Estimates from a network trained on simulations for real and hypothetical materials

[ML-r²SCAN] CaCu4Si8Au6 (R-3m): elastic constant C11 = 175 GPa
[ML-r2SCAN+rVV10] Pd2SnF8 (C2/m): elastic constant C11 = 81 GPa
[ML-r2SCAN+U] SnMn2O6 (P42/mnm): elastic constant C11 = 299 GPa
[ML-r²SCAN] Ba2CaRu4PbS16 (P21): elastic constant C11 = 113 GPa